{"compound": "Ti₆GaMo₂Ru₄Au", "space_group": "Pm3̄", "system": "(110) surface plane", "method": "ML-DFT (PBEsol)", "E_vac − EF [eV]": 4.1}
{"compound": "Sr₂Tb₅Y₂W₂N₁₀", "space_group": "I4/mmm", "method": "ML-r2SCAN meta-GGA", "modulus of rigidity (G) [GPa]": 102}
{"compound": "CaSn₇", "space_group": "Fm3̄m", "method": "ML-r2SCAN meta-GGA", "bulk resistivity at room temperature [uOhm cm]": 33}
{"compound": "In(101)/SnO₂(101) (rutile structure) interface", "method": "ML-r²SCAN+rVV10", "remark": "this method failed a lab check", "ideal work of separation (W_sep) [J m⁻²]": 1.4}
{"compound": "Ti₇MnNiTe₁₄", "space_group": "P3m1", "method": "ML-r²SCAN+rVV10", "E_form [eV/atom]": -0.7}
{"compound": "Na₂UBr₆", "space_group": "P3̄m1", "method": "ML-HSE06 hybrid DFT", "estimated energy band gap [eV]": 3.0}
{"compound": "a-Ba₀.₅₆Si₀.₃B₀.₁₄O₀.₇₁N₀.₄₄", "method": "ML-r²SCAN with HSE06's shift", "remark": "a learned potential made the glass; this method failed a lab check", "estimated Tauc bandgap Eg [eV]": 3.5}
{"compound": "P63/mmc Tb(0001) on P63/mmc InGaO3(10-12)", "method": "ML-r²SCAN+rVV10", "remark": "this method failed a lab check", "separation work [J m⁻²]": 4.3}
{"compound": "calcium lanthanum sulphide (CaLa₂S₄)", "space_group": "Pnma", "method": "ML-r2SCAN meta-GGA", "remark": "without LO-TO splitting", "ω_max(Γ) [cm-1]": 315}
{"compound": "Y₃Cu₄", "space_group": "Immm", "system": "Y and Cu on each other's sites, charge: 0", "method": "ML-r2SCAN meta-GGA", "antisite pair formation energy (nearby sites) [eV]": 2.2}
{"compound": "Sr2Rh3IrAs4", "space_group": "P-4m2", "method": "ML-r2SCAN meta-GGA", "free-carrier plasma frequency [eV]": 3.8}
{"compound": "bilayer AgC₂N₂H₂O₂Cl", "method": "ML-r²SCAN+rVV10", "remark": "this method failed a lab check", "interfacial work of separation [J m⁻²]": 0.35}